Predictions of a model fitted to DFT (not first-principles results).

| Compound | Symmetry | Functional | Bulk modulus [GPa] |
|---|---|---|---|
| Fe2 Ir1 Zr1 | No. 225 | ML-DFT (r2SCAN) | 183 |
| TlBrCu6Te4 | R-3m | ML-DFT (r2SCAN) | 29.2 |